Approximate values from a learned model for known or invented materials (not first-principles results)

crystal & symmetry & system & theory & remark & result \\
\hline
SiOHBr & No. 186 & - & ML-r²SCAN+rVV10 and r²SCAN & - & electron-polaron mass m_pol 0.87 mₑ \\
MgBiSe2F & P4/nmm & - & ML-r²SCAN+rVV10 & - & Debye temp. 235 K \\
amorphous Fe₀.₆₁Si₀.₀₅B₀.₃₄ alloy & - & - & ML-r2SCAN & a learned potential made the glass & avg. bond length 2.376 Å \\
W2NiSi2 & P-1 & - & ML-r2SCAN & - & rms band velocity at the Fermi level 2.83 ×10⁵ m/s \\
Pt₄Pd₂FeCr₃Th & No. 2 & - & ML-r2SCAN & - & predicted band-gap energy (incl. SOC) 0.00 eV \\
palladium(IV) fluoride & No. 43 & F self-interstitial (Fᵢ) & ML-r²SCAN with HSE06 band edges & further charges may be stable & (0/-) level's depth below the conduction band minimum 0.76 eV \\
In₀.₅Ga₀.₅As₀.₅P₀.₅/Ga₀.₈₇₅In₀.₁₂₅As heterojunction on GaAs(001) & - & - & ML-HSE06 + spin-orbit coupling & - & predicted band gap Eg of In₀.₅Ga₀.₅As₀.₅P₀.₅ 1.30 eV \\
Y₆In₄C₃H₂ & No. 156 & - & ML-r2SCAN & - & DOS at the Fermi level 0.346 per eV per atom \\